Calculated results with some random noise added

formula	space group	case	method	remark	(2+/+) charge transition level above the VBM [eV]
monoclinic HfO$_2$	P2$_1$/c	N interstitial	approximate HSE	N_i can rearrange into a lower defect	1.79